Calculated results with some random noise added

Q: What does approximate r2SCAN give for interstitially diffusing Ta in the +2 charge state in SnO (tetragonal, unpaired electrons: 1) (remark: r2SCAN's barrier changed by +0.33 eV from the smaller supercell to the larger, so it may not be converged in the cell's size; In r2SCAN a form with the displaced host atom further from the guest, or the host further rearranged, lies up to 0.5 eV below the lowest compact form)?
A: The migration barrier (within the (0 0 1) plane) is 2.17 eV.

Q: What does approximate HSE06 give for the Co interstitial in charge state +1 in rhombohedral LiTaO3 (unpaired electrons: 2)?
A: The rate-limiting migration barrier (within the (0 0 1) plane) is 0.63 eV.

Q: What does approximate r2SCAN give for substitutional O on the Ge sublattice diffusing with a Ge vacancy, q = 0 in germanium (remark: At the lowest form or the saddle a carrier is only weakly bound, and spreads over much of the supercell)?
A: The migration barrier (in all three dimensions) is 1.6 eV.

Task: estimate the approximate HSE06 result for N in interstitial configuration in the -1 charge state in Al2O3 (θ-phase).
Answer: migration enthalpy (along [0 1 0]) 1.27 eV

Task: estimate the approximate r2SCAN result for mobile interstitial W in the +2 charge state in LaAlO3 (rhombohedral, unpaired electrons: 2) (remark: If the spin changes on the way, to 0 unpaired electrons, the barrier in r2SCAN could be as low as 1.05 eV, or lower if opposite spins part; If the spin changes on the way, to 0 unpaired electrons, the barrier in HSE06 could be as low as 1.02 eV, or lower if opposite spins part).
Answer: migration barrier (along [1 2 -1]) 1.73 eV

Q: What does approximate r2SCAN give for diffusing Pt interstitials, q = +1 in InP (F-43m) (zinc-blende, unpaired electrons: 1)?
A: The migration barrier (in all three dimensions) is 0.58 eV.

Q: What does approximate r2SCAN give for Cl migration by the interstitial mechanism in GaAs (F-43m) (zinc-blende, charge +1)?
A: The hopping barrier for long-range diffusion (in all three dimensions) is 1.51 eV.

Task: estimate the approximate r2SCAN result for interstitially diffusing P with charge -1 in zinc-blende ZnTe (remark: The final single points moved r2SCAN's barrier by -0.15 eV, so it depends on the k-points, or on which electronic state a run finds).
Answer: rate-limiting migration barrier (at least along [1 0 -1]) 0.31 eV

Task: estimate the approximate r2SCAN result for vacancy-mediated In_Al (V_Al partner), q = -3 in AlAs (zinc-blende).
Answer: kinetic barrier to long-range diffusion (in all three dimensions) 2.4 eV

Q: What does approximate r2SCAN give for interstitial F atoms in Nb (Im-3m) (bcc)?
A: The migration barrier (in all three dimensions) is 0.32 eV.

Q: What does approximate HSE06 give for the Ge_Sc–V_Sc complex [-2] in Sc2O3 (Ia-3) (bixbyite)?
A: The kinetic barrier to long-range diffusion (in all three dimensions) is 2.74 eV.

Task: estimate the approximate r2SCAN result for Cu migration by the vacancy mechanism in TaC (Fm-3m) (rock-salt, on Ta's site, paired with a vacancy of Ta).
Answer: migration enthalpy (in all three dimensions) 3.99 eV

Q: What does approximate HSE06 give for In on interstitial sites in the +1 charge state in quartz-type GeO2 (remark: The lowest form's or the saddle's largest moves, in the smaller cell and then in HSE06, add up to over 0.8 Å, so HSE06's value is less sure)?
A: The migration barrier (along [0 0 1]) is 0.31 eV.

Q: What does approximate r2SCAN give for C substituting O and migrating via a O vacancy carrying total charge 0 in polar orthorhombic HfO2?
A: The activation energy for migration (along [0 0 1]) is 2 eV.

Q: What does approximate r2SCAN give for the +2 state of Ca in interstitial configuration in MgO (rock-salt) (remark: r2SCAN's barrier changed by -0.37 eV from the smaller supercell to the larger, so it may not be converged in the cell's size; In r2SCAN a form with the displaced host atom further from the guest, or the host further rearranged, lies up to 0.2 eV below the lowest compact form)?
A: The hopping barrier for long-range diffusion (in all three dimensions) is 1.7 eV.

Q: What does approximate r2SCAN give for mobile interstitial F in charge state -1 in bulk 2H-WSe2 (remark: r2SCAN's barrier changed by -0.10 eV from the smaller supercell to the larger, so it may not be converged in the cell's size)?
A: The migration barrier (within the (0 0 1) plane) is 1.66 eV.